Task: estimate the ML-r²SCAN+rVV10 with HSE06 band edges result for the LaGaO3(120) (orthorhombic perovskite type)/Os(0001) interface.
Answer: electron injection barrier 2.59 eV

Task: estimate the ML-r²SCAN result for RbBaScSi3O9 (P-1).
Answer: static dielectric constant 8.8

Task: estimate the ML-r²SCAN with HSE06 band edges result for N on O's site in La4Si2O7Se3 (I41/amd) (in the growth that favours it most) (remark: further charges may be stable).
Answer: formation energy with the Fermi level at midgap 0.13 eV

Task: estimate the ML-r²SCAN, from the Fermi surface result for Fe13Ge2 (P-1).
Answer: mean free-carrier plasma frequency ωpl 4.21 eV